crystal & symmetry & functional & bulk modulus B [GPa] \\
\hline
Ni$_7$B$_3$ & P6$_3$mc, no. 186 & ML-DFT (r2SCAN) & 247 \\